Surrogate-model predictions

P6₄22 TaSi₂ (10-10) with a Fm-3m Co₂FeAl (110) overlayer | ML-predicted r2SCAN+rVV10 | work of separation W_sep: 3.7 J m⁻²